Machine-learning estimates, not calculations

{"compound": "I4/mmm MoSi2(101) on Pbcn Mo2C(101)", "method": "ML-r²SCAN+rVV10", "work of separation [J/m2]": 4}
{"compound": "P41212 SiO2(001) on Fd-3m Gd2Ti2O7(100)", "method": "ML-r²SCAN+rVV10", "work of separation [J/m2]": 2}